Surrogate-model predictions

[ML-HSE06] ferroelectric orthorhombic HfO2, Na on Hf's site next to interstitial H (remark: shallow levels aren't counted): energy of the -2/-4 transition above the valence band top = 4.59 eV
[ML-predicted HSE06] SiC, +2 state of diffusing Ni interstitials, 3C: migration barrier = 2.9 eV
[ML-estimated HSE06] monoclinic ZrO2 (P21/c), nearest-neighbour pair of one Li atom in an interstitial position and a single Ba atom replacing Zr: Fermi-level-dependent binding energy at the conduction band's bottom = 0.4 eV
[ML-predicted HSE06 hybrid DFT] wurtzite GaN (P63mc), Mg on Ga's site next to interstitial vanadium (V, which isn't a vacancy) (remark: shallow levels aren't counted): transition level above valence band (+2/+1) = 1.81 eV
[ML-predicted HSE06] α-Al2O3, nearest-neighbor pair of Sr on the Al site and Nb in place of one Al atom (remark: shallow levels aren't counted): -2/-3 thermodynamic level (from VBM) = 8.04 eV